Estimates for ideal, clean interfaces

{"formula": "film of Sr2ZnN2(001) [I4/mmm] on AlInP2(100) [P-4m2] [zincblende (110)]", "xc": "surrogate r²SCAN+rVV10", "work of separation (WoS) [J/m^2]": 1.11}
{"formula": "film of LuS(100) [Fm-3m] on PdCoO2(0001) [R-3m]", "xc": "surrogate r²SCAN+rVV10", "work of separation (WoS) [J/m^2]": 4.93}
{"formula": "zinc blende-type BN(110)–Ag(001) interface", "xc": "surrogate r²SCAN+rVV10", "remark": "this method failed its lab check", "interfacial cleavage energy [J/m^2]": 0.97}
{"formula": "P63/m Nb3Te4(10-10) on R-3c TeO3(01-12)", "xc": "surrogate r²SCAN+rVV10", "remark": "this method failed a lab check: work of separation", "work of separation (WoS) [J/m^2]": 3.38}
{"formula": "film of MoS2(0001) [P63/mmc] on SrTiN2(001) [P4/nmm]", "xc": "surrogate r²SCAN+rVV10", "work of separation (WoS) [J/m^2]": 0.65}
{"formula": "film of W(111) [Im-3m] on Rh(111) [Fm-3m]", "xc": "surrogate r²SCAN+rVV10", "work of separation (WoS) [J/m^2]": 5.29}
{"formula": "Pm-3m TbMg(110) on P63mc GaN(11-20)", "xc": "surrogate r²SCAN+rVV10", "remark": "this method failed a lab check: work of separation", "work of separation (WoS) [J/m^2]": 2.48}
{"formula": "Pm-3n V3Si(110) on Fd-3m ScNi2(100)", "xc": "surrogate r²SCAN+rVV10", "work of separation (WoS) [J/m^2]": 4.59}